Within ML-r2SCAN with HSE06 band edges, the NbGa3/Si(111) interface, with Ir segregation (remark: this method failed a lab check) is found to have a Schottky barrier height for electrons of 0.61 eV.

the HfGe2/SiGe(110) interface was studied in ML-r2SCAN with HSE06 band edges (remark: this method failed a lab check), where its Schottky barrier height for electrons equals 0.68 eV.

the ScGe/3C-SiC(100) interface was studied in ML-r2SCAN with HSE06 band edges (remark: this method failed a lab check), where its Schottky barrier height for electrons equals 0.33 eV.

Within ML-r2SCAN with HSE06 band edges, the YGa6/InAlAs2(001) interface (remark: this method failed a lab check) is found to have a Schottky barrier height for electrons of 0.30 eV.

the Ti5Sn3/c-BN(110) interface was studied in ML-r2SCAN with HSE06 band edges (remark: this method failed a lab check), where its Schottky barrier height for electrons equals 3.08 eV.

the WP2/SiGe(100) interface was studied in ML-r2SCAN with HSE06 band edges (remark: this method failed a lab check), where its Schottky barrier height for electrons equals 0.67 eV.

Within ML-r2SCAN with HSE06 band edges, the Ir2Si/Ga2AsP(110) interface (remark: this method failed a lab check) is found to have a Schottky barrier height for electrons of 1.02 eV.

Within ML-r2SCAN with HSE06 band edges, the InP3/AlAs(001) interface (remark: this method failed a lab check) is found to have a Schottky barrier height for electrons of 0.85 eV.